an ML model of the study of a defect (r2SCAN, against HSE06's band edges) predicts that the point defect Ta(Si) in SiOS in C2 (remark: further charges may be stable) has a ΔHf of the defect at EF = E_VBM + Eg/2 in its most favorable growth limit of 2.84 eV. ML-r2SCAN with HSE06 band edges predicts that the point defect Ti(Nb) in Sr3Sc3NbSi2O14 in P321 (in the growth regime where the defect forms most readily) (remark: further charges may be stable) has an E_form (EF at midgap) of -0.58 eV. ML-r2SCAN with HSE06 band edges gives the point defect Nb(Hf) in HfO2 in Pca2_1 (in the growth regime where the defect forms most readily) (remark: further charges may be stable) an E_form (EF at midgap) of 0.52 eV. ML-r2SCAN with HSE06 band edges gives the point defect O(i) in GdScTeO6 in P321 (in the growth regime where the defect forms most readily) (remark: further charges may be stable) an E_form (EF at midgap) of 2.99 eV. ML-r2SCAN+rVV10 with HSE06 band edges predicts that the point defect V(B) in B6As in Pmna (in the growth regime where the defect forms most readily) (remark: further charges may be stable) has an E_form (EF at midgap) of 4.21 eV. ML-r2SCAN with HSE06 band edges predicts that the point defect Zr(Ti) in ordered Zr0.75Ti0.25O2 in I-42m (in the growth regime where the defect forms most readily) (remark: further charges may be stable) has an E_form (EF at midgap) of 0.14 eV. ML-r2SCAN with HSE06 band edges gives the point defect Dy(Sc) in MgSc2Se4 in Fd-3m (in the growth regime where the defect forms most readily) (remark: further charges may be stable) an E_form (EF at midgap) of 0.16 eV. ML-r2SCAN with HSE06 band edges predicts that the point defect Ge(Si) in Ca10Si2Ge3As3P4 in R-3m (in the growth regime where the defect forms most readily) (remark: further charges may be stable) has an E_form (EF at midgap) of -0.04 eV. ML-r2SCAN with HSE06 band edges gives the point defect Li(Ca) in Ca2SiO4 in P2_1/c (in the growth regime where the defect forms most readily) (remark: further charges may be stable) an E_form (EF at midgap) of -0.42 eV. ML-r2SCAN with HSE06 band edges predicts that the point defect Sr(Ag) in AgZn3InS5 in P1 (in the growth regime where the defect forms most readily) (remark: further charges may be stable) has an E_form (EF at midgap) of 1.28 eV. an ML model of the study of a defect (r2SCAN, against HSE06's band edges, with one trapped carrier's self-interaction removed) predicts that the point defect Zn(Ga) in ordered In0.5Ga1.5O3 in P-1 (remark: further charges may be stable) has a ΔHf of the defect at EF = E_VBM + Eg/2 in its most favorable growth limit of 1.49 eV. ML-r2SCAN with HSE06 band edges gives the point defect Ti(Sn) in kesterite-type Cu2MgSnSe4 (in the growth regime where the defect forms most readily) (remark: further charges may be stable) an E_form (EF at midgap) of 0.64 eV. ML-r2SCAN with HSE06 band edges predicts that Ti on Sc's site in SrSc2TiS6 in P21/c (in the growth that favours it most) (remark: further charges may be stable) has an E_form (EF at midgap) of -0.12 eV. ML-r2SCAN with HSE06 band edges predicts that the point defect Si(B) in BaBi2B4O10 in P2_1/c (in the growth regime where the defect forms most readily) (remark: further charges may be stable) has an E_form (EF at midgap) of 0.63 eV. ML-r2SCAN with HSE06 band edges predicts that Mg on Zn's site in Mg2CdZnS4 in P-1 (in the growth that favours it most) (remark: further charges may be stable) has an E_form (EF at midgap) of -0.02 eV. ML-r2SCAN+rVV10 with HSE06 band edges predicts that the point defect Nb(Sb) in BiSb3Te6 in R-3m (in the growth regime where the defect forms most readily) (remark: further charges may be stable) has an E_form (EF at midgap) of 1.00 eV. ML-r2SCAN+rVV10 with HSE06 band edges gives the point defect Br(Se) in ZnIn2Se2S2 in P1 (in the growth regime where the defect forms most readily) (remark: further charges may be stable) an E_form (EF at midgap) of 0.31 eV. ML-r2SCAN with HSE06 band edges predicts that C on Ge's site in Ga2GeSe in I-42d (in the growth that favours it most) (remark: further charges may be stable) has an E_form (EF at midgap) of 1.69 eV. ML-r2SCAN with HSE06 band edges gives the point defect H(i) in Cs2C2O4 in P2_1/c (in the growth regime where the defect forms most readily) (remark: further charges may be stable) an E_form (EF at midgap) of 1.75 eV. ML-r2SCAN with HSE06 band edges predicts that the point defect Si(i) in Si14Ge2Sb5P15 in P6_3/m (in the growth regime where the defect forms most readily) (remark: further charges may be stable) has an E_form (EF at midgap) of 1.98 eV. ML-r2SCAN with HSE06 band edges predicts that the point defect Ge(i) in MgGeAs2 in I-42d (in the growth regime where the defect forms most readily) (remark: further charges may be stable) has an E_form (EF at midgap) of 3.00 eV. ML-r2SCAN with HSE06 band edges gives Li on Sr's site in Sr3TaO5 in R3 (in the growth that favours it most) (remark: further charges may be stable) an E_form (EF at midgap) of -0.15 eV. ML-r2SCAN with HSE06 band edges gives the point defect V(Ta) in TlTaOBr4 in C2 (in the growth regime where the defect forms most readily) (remark: further charges may be stable) an E_form (EF at midgap) of 3.95 eV. an ML model of the study of a defect (r2SCAN+rVV10, against HSE06's band edges) predicts that the point defect Zn(i) in ordered Sn0.125Ge0.875Te in R3m (remark: further charges may be stable) has a ΔHf of the defect at EF = E_VBM + Eg/2 in its most favorable growth limit of 2.29 eV.